Within ML-r²SCAN, Si₃Tc₅Ni₄Pd₄Rh (No. 44) is found to have an imaginary part of the interband dielectric function at 0.5 eV of 96. Cs3Sn2F7 (I4/mmm) was studied in ML-r2SCAN + spin-orbit coupling, where its spin-orbit-induced spin splitting in the conduction band equals 0.0 meV. CuAu₃Ga₂ (No. 59) was studied in ML-r²SCAN, where its tensile modulus equals 75 GPa. ScBS₃ (No. 33) was studied in ML-r²SCAN, where its R (below Eg) equals 0.184. CH₄VAs₂O₇ (No. 14) was studied in ML-r2SCAN+U, where its A^U equals 2.20. Within ML-r2SCANh, BaCu7In6O14 (R-3) is found to have a net magnetization of 0.001 μB per atom. Si12H14Cl2N2O8 (C2) was studied in ML-r2SCAN + spin-orbit coupling, where its valence-band spin splitting equals 0.05 meV. Within ML-r²SCAN, Ag₂MnTeS₄ (No. 2) is found to have a cohesive energy with SOC of 3.12 eV/atom. Within ML-r2SCAN+rVV10, Th₉Bi₈As₄ (No. 5) is found to have a Debye temperature (ΘD) of 208 K. Within ML-r²SCAN, VP (No. 109) is found to have a phonon free energy Fph(298 K) of 34 meV atom⁻¹. Within ML-r²SCAN, PtGaAl (No. 62) is found to have a L* value of 84.1. Zr₃Ag₁₂Al (No. 123) was studied in ML-r²SCAN, where its imaginary part of the interband dielectric function at 1 eV equals 38.5.